Machine-learning estimates, not calculations

Formula & Symmetry & Case & Method & Result \\
\hline
monoclinic HfO2 & P21/c & C on O's site next to P on Hf's site & ML-HSE & binding energy (positive if they attract) (C_O(+6) + P_Hf(+1) → C_O–P_Hf(+7)) 0.36 eV \\
4H-SiC & P6$_3$mc & Pd$_{C}$-Be$_{Si}$ & ML-predicted HSE & binding energy (positive if they attract) (Be_Si(-2) + Pd_C(0) → Be_Si–Pd_C(-2)) 1.45 eV \\